Estimated by a model fitted to DFT

ML-predicted HSE06 gives Br on O's site next to interstitial F in monoclinic HfO2 [P21/c] a pairing energy ((Br_{O}-Fᵢ) (q = +2) from Br_{O} (q = +2) + Fᵢ (q = 0), isolated defects minus complex) of 1.73 eV. ML-HSE06 gives a Ge–I defect pair (Ge_{Al}–I_{O}) in α-Al₂O₃ [R3̄c, #167] a pairing energy ((Ge_{Al}-I_{O}) (q = -2) from Ge_{Al} (q = -1) + I_{O} (q = -1), isolated defects minus complex) of 1.95 eV. ML-predicted HSE06 gives a P–Na defect pair (P_{Si}–Naᵢ) in diamond cubic Si [Fd3̄m, #227] a pairing energy ((P_{Si}-Naᵢ) (q = 0) from P_{Si} (q = +1) + Naᵢ (q = +1) + 2 e⁻, isolated defects minus complex) of 0.07 eV. ML-estimated HSE06 gives interstitial Cr next to interstitial F in 4H-SiC [P63mc] a pairing energy ((Crᵢ-Fᵢ) (q = +3) from Crᵢ (q = +2) + Fᵢ (q = +1), isolated defects minus complex) of 0.07 eV. surrogate HSE06 predicts that Zr on Ga's site next to Zr on Ga's site in beta-Ga2O3 [C2/m] has a pairing energy ((Zr_{Ga}-Zr_{Ga}) (q = +2) from Zr_{Ga} (q = +1) + Zr_{Ga} (q = +1), isolated defects minus complex) of -0.31 eV. surrogate HSE06 gives a Cl–Cu defect pair (Cl_{O}–Cuᵢ) in wurtzite ZnO [P6₃mc, #186] a pairing energy ((Cl_{O}-Cuᵢ) (q = +2) from Cl_{O} (q = +1) + Cuᵢ (q = +1), isolated defects minus complex) of -0.44 eV. ML-HSE06 gives a Sr–C defect pair (Sr_{Si}–Cᵢ) in alpha-quartz SiO₂ [P3₂21, #154] a pairing energy ((Sr_{Si}-Cᵢ) (q = -1) from Sr_{Si} (q = -2) + Cᵢ (q = +1), isolated defects minus complex) of 3.48 eV.